CaZnSe2 in Pnma, (012) surface | ML-r2SCAN meta-GGA | r²SCAN adsorption energy of CO -0.46 eV
P-3m1 Sb2Te(0001) on Fm-3m LiBr(110), fit 3 | ML-r2SCAN+rVV10 with HSE06 band edges (remark: this method failed a lab check) | n-SBH 3.41 eV
HfOs in Pm-3m, (221) surface | ML-r2SCAN meta-GGA | work function 3.85 eV
TaCrNi6 (010) surface in Pmm2 | an ML model of the study of adsorption in HSE06+D4 (starting from r2SCAN+rVV10's structures) | energy of adsorption of CO from the D4-corrected HSE06 hybrid functional -2.32 eV
Ce2S2Te in I4/mmm, (103) surface | ML-r2SCAN meta-GGA | IP 3.77 eV
NaScGeS4 in Pnma | ML-r2SCAN and r2SCAN+rVV10 | optical permittivity ε_opt 5.30
monoclinic ScAl3N4(010) [wurtzite (11-20)] covered by β′-TaRu(101) | ML-r2SCAN+rVV10 with HSE06 band edges (remark: this method failed a lab check) | n-SBH 2.13 eV
junction between NaSbO3 and LaScO3 on KNbO3(001) | an ML model of a dielectric-dependent hybrid+SOC (remark: this method failed a lab check) | CBO (LaScO3 relative to NaSbO3) 3.91 eV
Y4Al3BiTe12 in R3m | ML-r2SCAN meta-GGA | B0 21.9 GPa
Pb4MgSeS4 in I4/m, (001) surface | ML-r2SCAN+rVV10 | surface energy γ 0.36 J m⁻²
P63/mmc Cr2AlC(0001) on Fm-3m NaF(100), fit 2 | ML-r2SCAN+rVV10 (remark: this method failed a lab check) | work of separation per unit area 0.40 J m⁻²
Ag2WSe4 in Cmcm | ML-r2SCAN meta-GGA | ΔEf -0.24 eV per atom
FeBeSi2 in I-42d | ML-r2SCAN meta-GGA | ΔEf 0.02 eV per atom
CuAu(101) on NaTaO3(001) (orthorhombic perovskite structure) | ML-r2SCAN+rVV10 (remark: this method failed a lab check) | interface separation energy 0.73 J m⁻²
Sr(001)/W-terminated WC(0001) interface | ML-r2SCAN+rVV10 (remark: this method failed a lab check) | interface separation energy 1.75 J m⁻²
1L-phosphorene contacted by Ir(110) | ML-r2SCAN+rVV10 | unrelaxed W_sep 5.05 J m⁻²
Ag5B37Sb14Te44 glass | ML-r2SCAN+rVV10 (remark: a learned potential made the glass) | formation energy 0.08 eV per atom
orthorhombic TiSi(001) on cubic InP(110) | ML-r2SCAN+rVV10 (remark: this method failed a lab check) | work of separation per unit area 1.42 J m⁻²
amorphous Si0.8Al0.2O1.9 on 4H-SiC | ML-r2SCAN with hybrid band edges (remark: a learned potential made the glass; this method failed a lab check) | electron injection barrier 2.57 eV
ZnSe2 in Pa-3 | ML-r2SCAN meta-GGA | electron effective mass 0.47 m₀
Li2Cr2SnS6 in C2/m | ML-HSE06 hybrid DFT | predicted energy band gap 2.56 eV
Ta0.44Si0.22Al0.19Zr0.15O2.125 glass | ML-r2SCAN with HSE06's shift (remark: a learned potential made the glass; this method failed a lab check) | predicted Tauc gap energy ET 4.98 eV
CsInW2O8 (01-12) surface in P-3m1, from the bulk band edges | ML-r2SCAN meta-GGA | IP 8.27 eV
Co18Si2SnGe6 in P3 | ML-r2SCAN meta-GGA | B0 184 GPa
CuAu(101)/ScN(001) interface | ML-r2SCAN+rVV10 with HSE06 band edges | n-SBH 0.00 eV
a-SiO2/a-HfO2 (oxide layer: 50% Al + 50% Ba) | ML-r2SCAN meta-GGA (remark: a learned potential made the glass; this method failed a lab check; the HfO2 is largely crystalline) | Vth shift -0.737 V
B27S11Se62 glass | ML-r2SCAN+rVV10 (remark: a learned potential made the glass) | tensile modulus 16.2 GPa
LuBiO3 in Pnma, Sn on Bi's site, in the growth that favours it most | ML-r2SCAN with HSE06 band edges (remark: further charges may be stable) | ΔHf (EF = E_VBM + Eg/2) 1.43 eV
Cu3P in Pm-3n | ML-r2SCAN meta-GGA | rigidity modulus 38.1 GPa
Li4AlBPd8Ag6In12 (311) surface in F-43m | ML-r2SCAN+rVV10 | surface energy γ 1.14 J m⁻²
Sc8MgAg2 in C2/m | ML-r2SCAN meta-GGA | bare plasma frequency ωpl 1.46 eV
La2MgCoSn in Pbam | ML-r2SCAN meta-GGA | predicted energy band gap 0.00 eV